Estimates for ideal, clean interfaces

We ran ML-estimated r2SCAN+rVV10 on CoPt(001) grown on Ta2B(001) and found that its ideal work of separation is 5.2 J m⁻².
When t-HfO2(101) grown on ZrS2(0001) is calculated with ML-estimated r2SCAN+rVV10, the ideal work of separation is 0.5 J m⁻².
We ran ML-estimated r2SCAN+rVV10 on Pnma HfSi(001) on Cmcm ScGe(010) and found that its ideal work of separation is 2.2 J m⁻².
When IrP3(110) grown on KZnF3(110) is calculated with ML-estimated r2SCAN+rVV10, the ideal work of separation is 0.9 J m⁻².
We ran ML-estimated r2SCAN+rVV10 on Cr3C2(001) grown on LaCuO2(11-20) (remark: this method failed a lab check: work of separation) and found that its ideal work of separation is 1.3 J m⁻².
When Cr2AlC(0001) grown on TiAl3(112) is calculated with ML-estimated r2SCAN+rVV10, the ideal work of separation is 5.1 J m⁻².
We ran ML-estimated r2SCAN+rVV10 on Nb(110)/WB(110) (α-MoB structure) (remark: this method has passed no lab check, and failed one on pairs that react) and found that its ideal work of separation is 4.8 J m⁻².
We ran ML-estimated r2SCAN+rVV10 on Y(0001) on Ti-ended CaTiO3(010) (orthorhombic perovskite structure) (remark: this method failed a lab check: a work of adhesion's change between two substrates) and found that its ideal work of separation is 2.7 J m⁻².
When Ba3MgNb2O9(01-11) grown on tetragonal BaTiO3(100) is calculated with ML-estimated r2SCAN+rVV10, the ideal work of separation is 2.9 J m⁻².
We ran ML-estimated r2SCAN+rVV10 on TiAlN2(001) [rock salt (100)] grown on TiO2(100) [P42/mnm] (remark: this method failed a lab check: work of separation) and found that its ideal work of separation is 2.4 J m⁻².
When I4/m Ti5Se4(110) on Pnnm PtGe2(010) is calculated with ML-estimated r2SCAN+rVV10, the ideal work of separation is 1.1 J m⁻².
We ran ML-estimated r2SCAN+rVV10 on Ag2F(01-11) grown on B4C(010) (remark: this method failed a lab check: work of separation) and found that its ideal work of separation is 3.2 J m⁻².
We ran ML-estimated r2SCAN+rVV10 on Fm-3m Ag(110) on I41/amd Mo2N(001) and found that its ideal work of separation is 2.2 J m⁻².
We ran ML-estimated r2SCAN+rVV10 on Na(110)/TiO2(001) (anatase structure) (remark: this method failed a lab check: a work of adhesion's change between two substrates) and found that its ideal work of separation is 1.3 J m⁻².
We ran ML-estimated r2SCAN+rVV10 on Mo3B2(100) grown on KCl(110) (remark: this method failed a lab check: work of separation) and found that its ideal work of separation is 0.9 J m⁻².
When SrSe(100) grown on CsCuO(100) is calculated with ML-estimated r2SCAN+rVV10, the ideal work of separation is 0.6 J m⁻².